ML estimates for real and hypothetical materials (not first-principles results):

formula  space group  system  functional  remark  result
Ca5Sc2Rh (40-1)  C2/m  -  ML-r²SCAN  -  surface energy 0.55 J/m²
RhPb2 on ZnO(10-10)  -  -  ML-r²SCAN  -  interface energy 0.93 J/m²
HfSb in contact with amorphous Al2O3  -  -  ML-r²SCAN  a learned potential made the glass  unrelaxed work of separation 0.97 J/m²
TlMnFe2O7  C2  -  ML-r2SCAN+U  -  hole mass 3.7 m_e
a-MgSiTiON (24.6 at.% Mg, 14.4 at.% Si, 3.4 at.% Ti, 52.4 at.% O and 5.2 at.% N)  -  -  ML-r²SCAN  a learned potential made the glass  formation energy -2.77 eV/atom
AgScSnTe3  P2_1/m  tellurium interstitial, in the growth that favours it most  ML-r2SCAN+rVV10 with HSE06 band edges  further charges may be stable  formation energy with Fermi level in mid gap 1.65 eV
Si0.9375Ge0.0625/Al0.0625Ga0.9375As interface on a (001) GaAs substrate  -  -  ML-HSE06 + SOC  this method failed a lab check  hole barrier from the first layer into the second -0.02 eV
Ba4CaCr2O6S2  P-4m2  -  ML-r²SCAN  -  hole mass 7.7 m_e
Mg4Se3S  P1  -  ML-r2SCAN+rVV10  without LO-TO splitting  highest zone-center phonon frequency 346 cm⁻¹
Al0.3125Ga0.6875Sb/GaSb on InP(001)  -  -  ML-HSE06 + SOC  this method failed a lab check  hole barrier from the first layer into the second -0.13 eV
a-S-As-Te-Si (19 at.% As, 18 at.% Te and 15 at.% Si, balance S)  -  -  ML-r2SCAN+D3  a learned potential made the glass  formation energy -0.27 eV/atom
Ba2Ge2Te5 (010)  Pna2_1  from the bulk band edges  ML-HSE06  -  ionization potential 5.25 eV
zinc polonide  F-43m  substitutional niobium impurity at the polonium site  ML-HSE06  further charges may be stable  transition level above valence band (+1/0) 0.18 eV
Ba4Se3Te  Pmmm  -  ML-r2SCAN+rVV10  -  mean electron effective mass 0.41 electron masses
Ba2ZnSbP  Cmc2_1  -  ML-r2SCAN+rVV10  -  formation energy -1.07 eV per atom
Ge/In0.4375Ga0.5625As interface on a (001) Si0.25Ge0.75 substrate  -  -  ML-HSE06 + SOC  this method failed a lab check  hole barrier from the first layer into the second 0.38 eV
Pm-3m RuAl(100) on Fm-3m PbTe(100)  -  -  ML-r2SCAN+rVV10  this method failed a lab check  work of separation 3.07 J/m²
NpPuO6Br2  C2/m  -  ML-r²SCAN  -  shear modulus 14.2 GPa
CsPaV2O8  P-3m1  -  ML-HSE06  -  predicted band gap 4.57 eV
AgCu3O2  R-3m  oxygen interstitial, in the growth that favours it most  ML-r2SCAN with HSE06 band edges  further charges may be stable  formation energy with Fermi level in mid gap 1.41 eV
ZnGa3ON3  P1  interstitial H, in the growth that favours it most  ML-r2SCAN with HSE06 band edges  further charges may be stable  formation energy with Fermi level in mid gap 0.95 eV
In0.3125Ga0.6875As/In0.625Al0.375As interface on a (001) GaAs substrate  -  -  ML-HSE06 + SOC  this method failed a lab check  electron barrier from the first layer into the second 0.24 eV
iridium in molybdenum at 600 K  -  -  ML-r²SCAN  -  free energy of segregation to grain boundaries -1.28 eV
Sb4Te3S3 homobilayer  -  -  ML-r2SCAN+rVV10  this method failed a lab check  work of separation 0.301 J/m²
cubic AlAs(110) on top of monoclinic ScTaO4(010)  -  -  ML-r2SCAN+rVV10 with HSE06 band edges  -  valence offset (film less substrate) 3.72 eV
cobalt(II) metasilicate  C2/c  -  ML-r2SCAN+U  without LO-TO splitting  highest zone-center phonon frequency 1074 cm⁻¹
ScSiGe  Cmcm  -  ML-HSE06  -  predicted band gap 0.00 eV
Ba4TeS3  R-3m  at 300 K  ML-r2SCAN+rVV10  -  isotopically pure lattice thermal conductivity 3.3 W/(m K)
a-SiAlScON (19.9 at.% Si, 14.6 at.% Al, 3 at.% Sc, 55 at.% O and 7.5 at.% N)  -  -  ML-HSE06  a learned potential made the glass  predicted gap with tail states 4.73 eV
FeGaO(VO4)  P2_1/c  at 300 K  ML-r2SCAN+U  -  isotopically pure lattice thermal conductivity 6.1 W/(m K)
cubic ZnSe(110) on top of tetragonal Ba4Sb2O(101)  -  -  ML-r2SCAN+rVV10 with HSE06 band edges  -  valence offset (film less substrate) -1.68 eV
BaLa3As3S  R3  -  ML-r2SCAN, quasi-harmonic to first order  -  mean linear thermal expansion at 300 K by r2SCAN 10.8 10⁻⁶/K